Machine-learning estimates, not calculations

| crystal | symmetry | system | theory | result |
|---|---|---|---|---|
| wurtzite GaN | - | single Ni interstitial in the first coordination shell of La at a site normally held by Ga | estimated HSE06 | binding energy (positive if they attract) (Fermi level at the conduction band's bottom) 0.24 eV |
| diamond cubic Si | Fd-3m | 1NN complex of interstitial Na with the Te-on-Si substitution | estimated HSE06 | binding energy with pair and constituents neutral 0.41 eV |
| 4H-SiC | P63mc | complex of Nb in place of one Si atom and an O_i interstitial | ML-predicted HSE06 | pair binding energy (Nb_Si(0) + O_i(-2) → Nb_Si–O_i(-2)) 1.07 eV |
| monoclinic HfO2 | - | V_Hf defect in the first coordination shell of one In atom in place of a host Hf atom | ML-HSE06 | binding energy (positive if they attract) (In_Hf(-1) + v_Hf(-4) → In_Hf–v_Hf(-5)) -0.66 eV |
| θ-Al2O3 | C2/m | complex of In substituting for Al and a Si atom occupying an Al site | surrogate HSE06 | neutral complex dissociation energy 0.18 eV |